Crystal  Space group  Method  Remark  Predicted band-gap energy [eV]
HfSnSe<sub>4</sub>  C2/m  ML-HSE06  -  0.2
LiAlB<sub>4</sub>C<sub>4</sub>  P2<sub>1</sub>/c  ML-HSE06  -  1.6
YMg<sub>4</sub>Zr<sub>4</sub>Sc<sub>3</sub>N<sub>12</sub>  Pm  ML-DD-r2SCANH with spin-orbit coupling  -  1.9
NbV2O3F9  P212121  ML-HSE06  -  5.0
NaLuCr<sub>2</sub>O<sub>8</sub>  I-4m2  ML-HSE06  -  3.5
monoclinic ordered Ta$_{0.5}$Nb$_{0.5}$HBr$_3$Cl$_3$  #13  ML-HSE06  -  2.8
Cu<sub>2</sub>HgRuSe<sub>4</sub>  Pmn2<sub>1</sub>  ML-DD-RSH-CAM with spin-orbit coupling  -  0.7
RbSn<sub>2</sub>MoF<sub>8</sub>  Pbca  ML-HSE06  -  3.8
Cs<sub>3</sub>K<sub>2</sub>Sr<sub>3</sub>Lu<sub>2</sub>Te<sub>10</sub>Au<sub>3</sub>  P-1  ML-HSE06  -  1.9
VO(PO<sub>4</sub>)  C2/c  ML-HSE06  -  2.9
YSnOS<sub>2</sub>  P4/nmm  ML-HSE06  -  0.0
MnSi<sub>8</sub>As<sub>7</sub>S<sub>8</sub>  P1  ML-HSE06  -  0.6
CdIn2GeP4  I-42m  ML-HSE06  -  1.6
CaPr7Cu21Ag3P16  P-3m1  ML-HSE06  4f levels left out  0.0
CuPtTeO<sub>6</sub>  C2/c  ML-HSE06  -  2.7
Ag<sub>2</sub>ZnSiSe<sub>4</sub>  Pc  ML-evGW0  -  2.5
CaAg<sub>2</sub>Se<sub>2</sub>  I4<sub>1</sub>/amd  ML-HSE06  -  2.4
Li<sub>6</sub>NpO<sub>6</sub>  R-3m  ML-HSE06  -  4.2
Ba<sub>3</sub>Ge<sub>4</sub>Nb<sub>6</sub>O<sub>26</sub>  P-62m  ML-HSE06  -  4.0
Li<sub>8</sub>Mg<sub>48</sub>Sc<sub>7</sub>AlO<sub>64</sub>  I4/mmm  ML-HSE06  -  6.2
W<sub>2</sub>P<sub>4</sub>Se<sub>15</sub>  Pca2<sub>1</sub>  ML-HSE06  -  1.8
Pb8O7S  Pm  ML-DD-r2SCANH with spin-orbit coupling  -  2.4
ordered Cs<sub>1.5</sub>Na<sub>0.5</sub>S  Ibam  ML-HSE06  -  3.1
CsLuMgSe<sub>3</sub>  Cmcm  ML-HSE06  -  3.4